Estimates for ideal, clean interfaces

RbSmS₂(101̄4)/AlSb(110) by surrogate r²SCAN+rVV10 => work of separation 0.54 J/m^2